ML-DFT-HSE06 gives Mn3Ni9Te8S4 (P-3m1, no. 164) an estimated band gap of 0.00 eV.
ML-DFT-HSE06 predicts that Ge4B12O13 (I41/a) has an estimated band gap of 3.34 eV.